crystal  functional  remark  work of separation W_sep [J m-2]
Fm-3m Pb(100) on Pm-3m ZrRh3(111)  ML-r2SCAN+rVV10  this method failed a lab check  2.56
trigonal BaMg₂Bi₂(0001) on top of 1T-PtTe₂(0001)  ML-r2SCAN+rVV10  this method failed a lab check  0.56
P21/c La2SiO5(010) on Fm-3m GeTe(100)  ML-r2SCAN+rVV10  this method failed a lab check  0.58
tetragonal ZnSnP₂(100) on top of cubic GeTe(100)  ML-r2SCAN+rVV10  this method failed a lab check  0.69
cubic ScSe(100) on top of scheelite ZrGeO₄(001)  ML-r2SCAN+rVV10  this method failed a lab check  1.33
Pnma Sb2Se3(100) on I41/amd TaBO4(100)  ML-r2SCAN+rVV10  this method failed a lab check  0.36
face-centered cubic Pt(110) on top of monoclinic Ga₂Se₃(010)  ML-r2SCAN+rVV10  this method failed a lab check  2.10
rhombohedral KPrS₂(101̄4) on top of tetragonal BaTiO₃(210)  ML-r2SCAN+rVV10  this method failed a lab check  1.31